Estimates for ideal, clean interfaces

- α-Pt$_{2}$Si (100)/trigonal SrZn$_{2}$P$_{2}$ (10-11): surrogate r2SCAN+rVV10 (remark: this method failed a lab check: work of separation) work of separation (WoS) 1.5 J/m^2